Ge/Hg$_{0.25}$Zn$_{0.25}$Mg$_{0.5}$Se heterojunction on a (001) Zn$_{0.625}$Cd$_{0.375}$Se substrate by ML-HSE06+SOC (remark: this method failed a lab check) -> electron barrier from the first layer into the second 0.02 eV
melt-quenched amorphous SiZrON (28.4 at.% Si, 9.5 at.% Zr, 34.8 at.% O and 27.3 at.% N) by ML-r²SCAN+rVV10 (remark: a learned potential made the glass) -> Young's modulus 137 GPa